| Crystal | Symmetry | Case | Functional | Remark | Result |
|---|---|---|---|---|---|
| Sc3WO6 | Ia-3 | - | ML-r2SCAN, quasi-harmonic to first order | - | direction-averaged linear expansion coefficient αL(300 K) computed with the r2SCAN functional 6.0 10⁻⁶/K |
| TcCd in contact with amorphous HfO2, with 4.5 O/nm² at the interface | - | - | ML-r2SCAN | a learned potential made the glass | unrelaxed work of separation 2.42 J m-2 |
| Ni2ThO4 | Pnma | (010) surface | ML-r2SCAN | - | adsorption energy E_ads of S at the r2SCAN level -0.43 eV |
| SrCd2P6O18 | R-3m | (11-23) surface | ML-r2SCAN+rVV10 | - | ionisation energy 7.46 eV |
| amorphous Hf0.7In0.3Ox | - | - | ML-r2SCAN+rVV10 | a learned potential made the glass | ΔE_form -3.19 eV per atom |
| Zn4Cd6TeSe8O | C2/c | interstitial Cd, in the growth limit that most favours this defect | ML-r2SCAN+rVV10 with HSE06 band edges | further charges may be stable | formation energy (EF = Eg/2) 0.75 eV |
| ScHf2Pd9 | P4/mmm | - | ML-r2SCAN | - | predicted Eg 0.00 eV |
| YAu3 | Pmmn | (001) surface | ML-RPBE | - | DFT-RPBE adsorption energy E_ads of O 0.77 eV |
| YZr5Si2 | I4/mmm | - | ML-PBEsol + SOC | - | resistivity ρ at 300 K 75 μΩ-cm |
| RhIr2 | P-3m1 | - | ML-r2SCAN | - | modulus of rigidity (G) 210 GPa |
| Ta3Nb3V14S50 | C2221 | (101) surface | an ML model of the study of adsorption in HSE06 (starting from r2SCAN's structures) | - | ΔE_ads(OH) at the HSE06 level 0.26 eV |
| MgTiPd2 | Fm-3m | (211) surface | ML-PBEsol | - | work function φ 3.99 eV |
| tetragonal Ni2B(101) with a pyrite CoS2(100) overlayer | - | - | ML-r2SCAN+rVV10 | this method failed a lab check | ideal work of separation (W_sep) 2.21 J m-2 |
| NaCs2Cu3P2 | R-3m | - | ML-r2SCAN | - | bulk modulus K 25.7 GPa |
| BaMgO2 | Cmcm | substitutional F on the O site | ML-r2SCAN with HSE06 band edges | further charges may be stable | (+1/0) CTL above the VBM 4.67 eV |
| amorphous Si41Al32La27 oxynitride with 20% N | - | - | ML-r2SCAN | a learned potential made the glass | predicted bandgap with tail states 3.36 eV |